Estimates for ideal, clean interfaces

Q: What does ML-r²SCAN+rVV10 give for a Tl(0001)/Mo-terminated Mo2B(001) stack (remark: this method has passed no lab check, and failed one on pairs that react)?
A: The work of separation W_sep is 2.08 J/m^2.

Task: estimate the ML-r²SCAN+rVV10 result for a Fm-3m Cu(100)/Pna21 MgGeN2(120) junction (remark: this method failed a lab check: work of separation).
Answer: work of separation W_sep 2.18 J/m^2